# Output of a DFT surrogate for known or invented materials (not first-principles results)

ScTi<sub>4</sub>Mn<sub>2</sub> (space group No. 166)
functional: ML-DFT-r2SCAN
G: 44.3 GPa

I41/amd YSi2(001) on Cm B4C(010)
functional: ML-r²SCAN+rVV10 with HSE06 band edges
remark: this method failed a lab check
barrier height Φ<sub>Bn</sub>: 1.97 eV

amorphous Ge16Sb12Se72
functional: ML-r²SCAN+rVV10
remark: a learned potential made the glass
energy of formation from the elements: -0.13 eV atom⁻¹

Li (110)/SiC (100) [F-43m]
functional: ML-r²SCAN+rVV10 with HSE06 band edges
remark: this method failed a lab check
barrier height Φ<sub>Bn</sub>: 0.47 eV

(11-1) Li<sub>3</sub>La<sub>4</sub>CoO<sub>8</sub> surface (space group No. 12)
functional: ML-RPBE
DFT-RPBE adsorption energy E<sub>ads</sub> of H: -0.23 eV

amorphous Al79Ti21 oxynitride with 25% N
functional: ML-r²SCAN+rVV10
remark: a learned potential made the glass
energy of formation from the elements: -2.75 eV atom⁻¹

La<sub>5</sub>Ge<sub>2</sub>Te<sub>2</sub> (space group No. 64), neutral vacancy on the Ge sublattice, Ge-rich
functional: ML-DFT-r2SCAN
E<sub>f</sub>: 3.19 eV

melt-quenched amorphous In<sub>0.75</sub>W<sub>0.16</sub>Ga<sub>0.09</sub>O<sub>1.74</sub>
functional: ML-r²SCAN with HSE06's shift
remark: a learned potential made the glass; this method failed a lab check
predicted Tauc gap: 3.12 eV